Estimated by a model fitted to DFT

When chalcopyrite MgGeP2 (100) on cubic SrF2 (110) is calculated with surrogate r2SCAN+rVV10, the separation work is 0.24 J m⁻².
We ran surrogate r2SCAN+rVV10 on R-3 CaMgC2O6(10-11) on P42/mnm TiO2(101) and found that its separation work is 0.65 J m⁻².